Estimates for ideal, clean interfaces

hexagonal NbSe2 (0001)/orthorhombic Ir3Si4 (100)
functional: ML-predicted r2SCAN+rVV10
work of interfacial separation: 1.2 J/m²

fcc Co (100)/cubic YIr2 (100)
functional: ML-predicted r2SCAN+rVV10
work of interfacial separation: 3.5 J/m²

Fm-3m ThGe(100) on P-31m CdAs2O6(10-10)
functional: ML-predicted r2SCAN+rVV10
remark: this method failed a lab check: work of separation
work of interfacial separation: 3.5 J/m²

orthorhombic BiInO3 (010)/tetragonal PbTiO3 (100)
functional: ML-predicted r2SCAN+rVV10
work of interfacial separation: 1.6 J/m²

NaTl-type LiGa (111)/tetragonal CoPt (100)
functional: ML-predicted r2SCAN+rVV10
work of interfacial separation: 3.1 J/m²

hexagonal Re (10-10)/orthorhombic SrSnO3 (010)
functional: ML-predicted r2SCAN+rVV10
remark: this method failed a lab check: work of separation
work of interfacial separation: 2.6 J/m²

I41md NbAs(001) on P3121 GeO2(10-10)
functional: ML-predicted r2SCAN+rVV10
remark: this method failed a lab check: work of separation
work of interfacial separation: 3.8 J/m²

P63/mmc NbSe2(0001) on Pm-3n Cr3Si(111)
functional: ML-predicted r2SCAN+rVV10
work of interfacial separation: 2.3 J/m²